Estimates for ideal, clean interfaces

[ML-estimated r²SCAN+rVV10] ScRh3 (111) deposited on MgO2H2 (0001) (remark: this method failed a lab check: work of separation): ideal work of separation (W_sep) = 0.87 J/m²
[ML-estimated r²SCAN+rVV10] GdScO3 (100) deposited on LaScO3 (100): ideal work of separation (W_sep) = 2.9 J/m²